Estimated by a model fitted to DFT

compound	method	work per unit area to separate the interface into two free surfaces [J m-2]
I4/mmm ZrAl3(001) on Fd-3m HfMo2(100)	estimated r²SCAN+rVV10	3.89